Estimates, from a fitted model

compound | ML-estimated hardness [GPa]
Dy₂MgAl₆ is 3.81
SrInCuS₃ is 2.32
CaCuSn is 3.76
ReNi₂ is 5.3
Sb₄O₅ is 3.40
Ti₀.₉₅Cr₀.₀₅Au₂ is 2.47
Cu₁.₁Ni₀.₈₀₅₁Fe₀.₀₂₄₉Pd₀.₁₄Bi₀.₉₇S₂.₉₆ is 1.69
ScBe₁₂ is 10.4